# Values estimated by a neural network for possibly hypothetical materials

Q: What does ML-r2SCAN+rVV10 give for bilayer MnGeTe3 (remark: this method failed a lab check)?
A: The work of separation W_sep is 0.33 J/m^2.

Task: estimate the ML-r2SCAN+rVV10 result for two-layer SnP₂S₆ (remark: this method failed a lab check).
Answer: work of separation W_sep 0.25 J/m^2

Q: What does ML-r2SCAN+rVV10 give for two-layer TiVTe₄ (remark: this method failed a lab check)?
A: The work of separation W_sep is 0.36 J/m^2.

Q: What does ML-r2SCAN+rVV10 give for two-layer TiSe₂ (remark: this method failed a lab check)?
A: The work of separation W_sep is 0.33 J/m^2.